Estimates only: a machine-learned model predicted what each named method would give, and no value below is a calculation or measurement. Some random noise has been added.

Modelling an interstitial Hf atom at the junction of Yb3Si5 (AlB2 type with ordered vacancies) and SiGe(001) (remark: an idealized interface) with ML-r2SCAN, one finds that the segregation energy (best interface site versus semiconductor bulk, negative values favour pile-up) is -1.62 eV.
The ML-HSE06 trapping energy (energy released when the neutral cluster binds one more neutral interstitial) for the complex formed when an interstitial H atom joins a vacancy whose nearest neighbours include four S in Ge (Fd-3m) is about 1.61 eV.
In this work, the neutral binding energy (referenced to the two isolated neutral defects, positive if pairing is favoured) for P substituting for Ga and the Pt interstitial in adjacent positions in the wurtzite GaN lattice at the ML-HSE06 level is 1.5 eV.
For the 1NN complex of a single Na interstitial with substitutional Cu on the Si site in silicon (remark: all defects neutral), ML-HSE06 gives the binding energy as 1.28 eV.
